# Learned estimates of DFT results for materials that may not exist (not first-principles results)

P4/nmm BiOCl(001) on P21/c Sr2B2O5(001) by ML-r2SCAN+rVV10 (remark: this method failed a lab check) -> work of separation W_sep 0.36 J/m^2
cubic BaSe(100) on a cubic ScAl₃(100) substrate by ML-r2SCAN+rVV10 (remark: this method failed a lab check) -> work of separation W_sep 0.82 J/m^2
cubic CuCl(110) on a β-ZrMo₂O₈(001) substrate by ML-r2SCAN+rVV10 (remark: this method failed a lab check) -> work of separation W_sep 0.44 J/m^2
β′-TaRu(110) on a zinc-blende AlSb(100) substrate by ML-r2SCAN+rVV10 (remark: this method failed a lab check) -> work of separation W_sep 2.80 J/m^2